(02$\bar{2}$1)-oriented Cu$_{4}$Zn$_{3}$Ga$_{2}$ surface (R$\bar{3}$m); ML-DFT-r2SCAN; work function Φ 4.5 eV